compound	space group	functional	predicted VBM–CBM gap [eV]
Pd5NiZr5SeS4	I4/mmm	ML-DFT-HSE06	0.00
MgSeO3	C2/m	ML-DFT-HSE06	5.34
Ag3SH	R3	ML-evGW0	1.40
CeLaBr2I4	P-6m2	ML-DFT-HSE06	3.70
TiB2O5	P21/c	ML-DFT-HSE06	4.05
PdCo3Rh2As4	P-4m2	ML-DFT-HSE06	0.00
Mg2Na2O3	P21/c	ML-DFT-HSE06	4.17
PbSnF6	Fm-3m	ML-DFT-HSE06	5.61
Mn3NiCu2O8	P4332	ML-DFT-HSE06	0.94
Zr2Ba3GeS8	Cm	ML-DFT-HSE06	1.40
AuZn2BS4	I-42m	ML-DFT-HSE06	2.70
Sn2Zn3O7	Cmc21	ML-HSE06+D3	3.06
YAgF4	P3	ML-DFT-HSE06	4.82
Ga2KCsBr4	P2/m	ML-DFT-HSE06	3.53
RhCdCsF6	P312	ML-DFT-HSE06	4.57
AgCuCrBr6	C2/c	ML-DFT-HSE06	1.16
LiBe2BO4	I-42m	an ML model of an optimally tuned hybrid	10.84
BiHgBaNa	F-43m	ML-DFT-HSE06	0.74
CdBrF	P21/m	ML-DFT-HSE06	3.63
MnPdI5	C2/c	ML-DFT-HSE06	0.00
W2Ta2O11	C2	ML-DFT-HSE06	3.63
Ni2InCaSr2Te3O18	P312	an ML model of an optimally tuned hybrid with spin-orbit coupling	2.99
NbGaO4	F-43m	ML-DFT-HSE06	6.28
Ta3TeI4Br3	P3m1	ML-DFT-HSE06	1.41
InZn4Na3F12	Im-3	ML-DFT-HSE06	5.02
Ag5Tl4Th3Sb2O17	P2	ML-DFT-HSE06	2.06
Pt9Ru2Ni	P4/mmm	ML-DFT-HSE06	0.00
AuYKTe3	Cmcm	ML-DFT-HSE06	0.00
LaBO3	P21/m	ML-DFT-HSE06	6.19
ZnCd2Mg28NiO32	I4/mmm	ML-DFT-HSE06	4.70
EuSr2Te3	P-3m1	ML-DFT-HSE06	1.55
YHO	P4/nmm	ML-DD-r²SCANH with spin-orbit coupling	4.35